# Values estimated by a neural network for materials that may not exist

CsUBr6 (space group R-3m) by ML-r2SCAN+U -> density-of-states mass of conduction electrons 9.1 m₀
ZnRhSi (space group Pnma) by ML-r2SCAN -> √⟨v_F²⟩ 6.68 ×10⁵ m/s
Cu4Ru3O10 (space group Cmce) by ML-r2SCAN -> magnetisation μ0M 0.163 T
CdIr4N2H4Cl2 (space group I-4m2) by ML-r2SCAN+rVV10 shifted to the HSE06 gap -> Abbe no. 8.6
V5Co (space group R-3) by ML-r2SCAN (remark: probably metallic, and in good metals electrons carry most of the heat) -> amorphous limit of the lattice thermal conductivity 1.34 W/m·K
Pb(001) on MgAl2O4(001) (spinel structure) by ML-r2SCAN+rVV10 -> interlayer distance at the interface 3.20 Å
Zr3Co4Ge4 (space group Immm) by ML-r2SCAN -> maximum magnetic moment on an individual atom 1.12 μB
Pt13Si3 (space group Im-3m) by ML-r2SCAN -> mass density 18.4 g cm⁻³